Machine-learning estimates, not calculations

film of GeSb$_{2}$Te$_{4}$(0001) [R$\bar{3}$m] on AlSb(111)B [F$\bar{4}$3m] by surrogate r2SCAN+rVV10 → work of separation 0.48 J/m²
Ag(111) on YB$_{2}$(10$\bar{1}$1) by surrogate r2SCAN+rVV10 (remark: this method has passed no lab check, and failed one on pairs that react) → work of separation 2 J/m²
film of W(100) [Im$\bar{3}$m] on RbO(011) [Immm] by surrogate r2SCAN+rVV10 (remark: this method failed a lab check: work of separation) → work of separation 0.46 J/m²
Mg(0001) on CoSi(001) by surrogate r2SCAN+rVV10 (remark: this method has passed no lab check, and failed one on pairs that react) → work of separation 2.24 J/m²